Estimates, from a fitted model

# ML-estimated formation enthalpy [eV/atom]; ML-estimated shear modulus [GPa]; ML-estimated Debye characteristic temperature [K]; ML-estimated Young's modulus E [gigapascals]
MnCN2, -0.21 33.3 412 84
hafnium manganese oxide (HfMn<sub>2</sub>O<sub>4</sub>) (Fd-3m), -2.8 58 424 146
Na2O7Se2, -1.2 16.8 307 42.6
intermetallic Li<sub>2</sub>Al, -0.13 20.6 466 48.7
silver cerium fluoride (AgCeF<sub>4</sub>), -3.4 27.0 284 72
intermetallic Ru<sub>0.67</sub>Au<sub>0.33</sub>, 0.20 100 346 270
SrSe7, -0.51 11.3 169 29.2
phosphorus pentasulfide (P<sub>2</sub>S<sub>5</sub>), -0.24 8.5 210 21.1
strontium rhodium fluoride (Sr<sub>2</sub>RhF<sub>7</sub>), -3.3 28.0 326 71
intermetallic DyOs<sub>2</sub>, -0.28 77 266 209
Cs<sub>3</sub>N<sub>10</sub>V, -0.07 9.0 192 23.3
intermetallic HfTi<sub>2</sub>, -0.03 44.4 286 116
Si<sub>2</sub>Pt, -0.44 70 361 188
tantalum molybdenum selenide (TaMo<sub>2</sub>Se<sub>6</sub>), -0.8 30.0 227 74
holmium indium oxide (HoInO<sub>3</sub>) (Pnma), -2.9 68 415 179
TiSiNi<sub>2</sub>, -0.66 61 373 166